Estimated by a model fitted to DFT

Fm-3m LaTe(100) on Fm-3m KH(100) / estimated r2SCAN+rVV10 (remark: this method failed a lab check: work of separation) / work of separation W$_{sep}$ 0.45 J m⁻²
film of cobalt monogermanide (100) on yttrium oxyfluoride (01$\bar{1}$2) / estimated r2SCAN+rVV10 (remark: this method failed a lab check: work of separation) / work of separation W$_{sep}$ 0.85 J m⁻²